GaN/In₀.₁₈₇₅Al₀.₁₂₅Ga₀.₆₈₇₅N on a (0001) Cd₀.₀₆₂₅Zn₀.₉₃₇₅O substrate by ML-HSE06 + SOC (remark: this method failed a lab check) → electron barrier from the first layer into the second -0.28 eV